Estimates for ideal, clean interfaces

{"formula": "Na(110) on SrZn2P2(0001)", "xc": "estimated r²SCAN+rVV10", "remark": "this method failed a lab check: work of separation", "ideal work of separation (W_sep) [J m⁻²]": 0.72}